Surrogate-model predictions

Cmcm TaB(010) on Pnnm CaCl2(010) by ML-r²SCAN+rVV10 (remark: this method failed a lab check: work of separation) → work of separation 0.88 J/m^2
ScSe(100) (Fm-3m) on top of TaN(100) (Fm-3m) by ML-r²SCAN+rVV10 → work of separation 1.31 J/m^2
Fm-3m LaBi(100) on R-3c GaF3(10-14) by ML-r²SCAN+rVV10 (remark: this method failed a lab check: work of separation) → work of separation 1.1 J/m^2
Ta3AlC2(0001) (P63/mmc) on top of BaAg2(011) (Imma) by ML-r²SCAN+rVV10 → work of separation 2.09 J/m^2
W(110) on Ca-terminated orthorhombic perovskite-structured CaZrO3(010) by ML-r²SCAN+rVV10 (remark: this method failed a lab check: a work of adhesion's change between two substrates) → work of separation 1.49 J/m^2
Fm-3m ScN(100) on F-43m ScPtSb(100) by ML-r²SCAN+rVV10 → work of separation 1.12 J/m^2
P63/mmc WB2(0001) on Pm-3m Ni3Ge(100) by ML-r²SCAN+rVV10 → work of separation 6.3 J/m^2
CoAl(110) (Pm-3m) on top of PtAs2(110) (Pa-3) by ML-r²SCAN+rVV10 (remark: this method failed a lab check: work of separation) → work of separation 2.44 J/m^2
Mo3Al2C(110) (P4132) on top of NbSi2(10-10) (P6222) by ML-r²SCAN+rVV10 → work of separation 3.93 J/m^2
Fm-3m NbC(100) on Pm-3n W(100) by ML-r²SCAN+rVV10 → work of separation 4.19 J/m^2
Pt2Ge3(100) (Pnma) on top of Au(100) (Fm-3m) by ML-r²SCAN+rVV10 → work of separation 2.59 J/m^2
Pa-3 MgSe2(100) on Fm-3m KBr(100) by ML-r²SCAN+rVV10 → work of separation 0.35 J/m^2